Surrogate-model predictions for materials that may not exist (not simulated directly).

Formula & Symmetry & Functional & Reflectance (450 nm) [%] \\
\hline
NiInMg4 & C2/m & ML-DFT-r2SCAN & 72.7 \\